According to ML-DFT (r2SCAN), SiO2/HfO2 (amorphous, oxide dipole layer with Ce/Ra = 50/50) (remark: a learned potential made the glass; this method failed a lab check; the HfO2 is largely crystalline) has a threshold-voltage change (ΔV_TH) of -0.744 V.

According to ML-DFT (r2SCAN), amorphous SiO2/HfO2 with an oxide layer of 75% Nb and 25% Lu (remark: a learned potential made the glass; this method failed a lab check; the HfO2 is largely crystalline) has a threshold-voltage change (ΔV_TH) of -0.095 V.

According to ML-DFT (r2SCAN), SiO2/HfO2 (amorphous, oxide dipole layer with Th/Ba = 75/25) (remark: a learned potential made the glass; this method failed a lab check; the HfO2 is largely crystalline) has a threshold-voltage change (ΔV_TH) of -0.715 V.

According to ML-DFT (r2SCAN), SiO2/HfO2 (amorphous, oxide dipole layer with Al/Y = 75/25) (remark: a learned potential made the glass; this method failed a lab check; the HfO2 is largely crystalline) has a threshold-voltage change (ΔV_TH) of -0.021 V.

At the ML-DFT (r2SCAN) level, an amorphous SiO2/HfO2 gate stack with 3.6×10¹⁴ cations/cm² in its SrO_x dipole layer (remark: a learned potential made the glass; this method failed a lab check; the HfO2 is largely crystalline) shows a threshold-voltage change (ΔV_TH) of -1.148 V.

According to ML-DFT (r2SCAN), SiO2/HfO2 (amorphous, oxide dipole layer with In/Nd = 75/25) (remark: a learned potential made the glass; this method failed a lab check; the HfO2 is largely crystalline) has a threshold-voltage change (ΔV_TH) of -0.275 V.

According to ML-DFT (r2SCAN), SiO2/HfO2 (amorphous, oxide dipole layer with Lu/Th = 50/50) (remark: a learned potential made the glass; this method failed a lab check; the HfO2 is largely crystalline) has a threshold-voltage change (ΔV_TH) of -0.285 V.

At the ML-DFT (r2SCAN) level, SiO2/HfO2 (amorphous, oxide dipole layer with In/Lu = 75/25) (remark: a learned potential made the glass; this method failed a lab check; the HfO2 is largely crystalline) shows a threshold-voltage change (ΔV_TH) of -0.159 V.

According to ML-DFT (r2SCAN), SiO2/HfO2 (amorphous, oxide dipole layer with Rb/In = 75/25) (remark: a learned potential made the glass; this method failed a lab check; the HfO2 is largely crystalline) has a threshold-voltage change (ΔV_TH) of -1.706 V.

At the ML-DFT (r2SCAN) level, SiO2/HfO2 (amorphous, oxide dipole layer with La/Ga = 75/25) (remark: a learned potential made the glass; this method failed a lab check; the HfO2 is largely crystalline) shows a threshold-voltage change (ΔV_TH) of -0.517 V.

According to ML-DFT (r2SCAN), amorphous SiO2/HfO2 with an oxide layer of 50% C and 50% Ti (remark: a learned potential made the glass; this method failed a lab check; the HfO2 is largely crystalline) has a threshold-voltage change (ΔV_TH) of -0.274 V.

According to ML-DFT (r2SCAN), SiO2/HfO2 (amorphous, oxide dipole layer with Dy/Ge = 75/25) (remark: a learned potential made the glass; this method failed a lab check; the HfO2 is largely crystalline) has a threshold-voltage change (ΔV_TH) of -0.312 V.

At the ML-DFT (r2SCAN) level, SiO2/HfO2 (amorphous, oxide dipole layer with Ba/Ga = 50/50) (remark: a learned potential made the glass; this method failed a lab check; the HfO2 is largely crystalline) shows a threshold-voltage change (ΔV_TH) of -0.747 V.

At the ML-DFT (r2SCAN) level, SiO2/HfO2 (amorphous, oxide dipole layer with Ca/Ge = 75/25) (remark: a learned potential made the glass; this method failed a lab check; the HfO2 is largely crystalline) shows a threshold-voltage change (ΔV_TH) of -0.689 V.

At the ML-DFT (r2SCAN) level, SiO2/HfO2 (amorphous, oxide dipole layer with P/U = 75/25) (remark: a learned potential made the glass; this method failed a lab check; the HfO2 is largely crystalline) shows a threshold-voltage change (ΔV_TH) of -0.533 V.

At the ML-DFT (r2SCAN) level, SiO2/HfO2 (amorphous, oxide dipole layer with Dy/Mo = 75/25) (remark: a learned potential made the glass; this method failed a lab check; the HfO2 is largely crystalline) shows a threshold-voltage change (ΔV_TH) of -0.290 V.

At the ML-DFT (r2SCAN) level, SiO2/HfO2 (amorphous, oxide dipole layer with Pb/Sm = 75/25) (remark: a learned potential made the glass; this method failed a lab check; the HfO2 is largely crystalline) shows a threshold-voltage change (ΔV_TH) of -0.814 V.

At the ML-DFT (r2SCAN) level, amorphous SiO2/HfO2 with an oxide layer of Ta, at 10.9×10¹⁴ cations/cm² (remark: a learned potential made the glass; this method failed a lab check; the HfO2 is largely crystalline) shows a threshold-voltage change (ΔV_TH) of -0.220 V.

According to ML-DFT (r2SCAN), SiO2/HfO2 (amorphous, oxide dipole layer with Sn/Rb = 75/25) (remark: a learned potential made the glass; this method failed a lab check; the HfO2 is largely crystalline) has a threshold-voltage change (ΔV_TH) of -0.588 V.

At the ML-DFT (r2SCAN) level, amorphous SiO2/HfO2 with an oxide layer of 50% Al and 50% B (remark: a learned potential made the glass; this method failed a lab check; the HfO2 is largely crystalline) shows a threshold-voltage change (ΔV_TH) of 0.027 V.

At the ML-DFT (r2SCAN) level, SiO2/HfO2 (amorphous, oxide dipole layer with Ra/Ti = 75/25) (remark: a learned potential made the glass; this method failed a lab check; the HfO2 is largely crystalline) shows a threshold-voltage change (ΔV_TH) of -0.930 V.

At the ML-DFT (r2SCAN) level, amorphous SiO2/HfO2 with an oxide layer of 75% Ti and 25% Al (remark: a learned potential made the glass; this method failed a lab check; the HfO2 is largely crystalline) shows a threshold-voltage change (ΔV_TH) of 0.006 V.

According to ML-DFT (r2SCAN), SiO2/HfO2 (amorphous, oxide dipole layer with Lu/Sc = 50/50) (remark: a learned potential made the glass; this method failed a lab check; the HfO2 is largely crystalline) has a threshold-voltage change (ΔV_TH) of -0.188 V.

According to ML-DFT (r2SCAN), SiO2/HfO2 (amorphous, oxide dipole layer with Lu/Cs = 75/25) (remark: a learned potential made the glass; this method failed a lab check; the HfO2 is largely crystalline) has a threshold-voltage change (ΔV_TH) of -0.626 V.

According to ML-DFT (r2SCAN), SiO2/HfO2 (amorphous, oxide dipole layer with Sc/Pm = 75/25) (remark: a learned potential made the glass; this method failed a lab check; the HfO2 is largely crystalline) has a threshold-voltage change (ΔV_TH) of -0.244 V.

According to ML-DFT (r2SCAN), SiO2/HfO2 (amorphous, oxide dipole layer with Mo/Ba = 75/25) (remark: a learned potential made the glass; this method failed a lab check; the HfO2 is largely crystalline) has a threshold-voltage change (ΔV_TH) of -0.675 V.

At the ML-DFT (r2SCAN) level, SiO2/HfO2 (amorphous, oxide dipole layer with Li/Tm = 50/50) (remark: a learned potential made the glass; this method failed a lab check; the HfO2 is largely crystalline) shows a threshold-voltage change (ΔV_TH) of -0.640 V.

According to ML-DFT (r2SCAN), SiO2/HfO2 (amorphous, oxide dipole layer with Sc/Ba = 75/25) (remark: a learned potential made the glass; this method failed a lab check; the HfO2 is largely crystalline) has a threshold-voltage change (ΔV_TH) of -0.560 V.

According to ML-DFT (r2SCAN), SiO2/HfO2 (amorphous, oxide dipole layer with Nb/Ti = 50/50) (remark: a learned potential made the glass; this method failed a lab check; the HfO2 is largely crystalline) has a threshold-voltage change (ΔV_TH) of -0.164 V.

At the ML-DFT (r2SCAN) level, SiO2/HfO2 (amorphous, oxide dipole layer with Sn/B = 75/25) (remark: a learned potential made the glass; this method failed a lab check; the HfO2 is largely crystalline) shows a threshold-voltage change (ΔV_TH) of -0.041 V.

At the ML-DFT (r2SCAN) level, SiO2/HfO2 (amorphous, oxide dipole layer with Sn/P = 75/25) (remark: a learned potential made the glass; this method failed a lab check; the HfO2 is largely crystalline) shows a threshold-voltage change (ΔV_TH) of -0.159 V.

At the ML-DFT (r2SCAN) level, SiO2/HfO2 (amorphous, oxide dipole layer with B/Ga = 75/25) (remark: a learned potential made the glass; this method failed a lab check; the HfO2 is largely crystalline) shows a threshold-voltage change (ΔV_TH) of -0.067 V.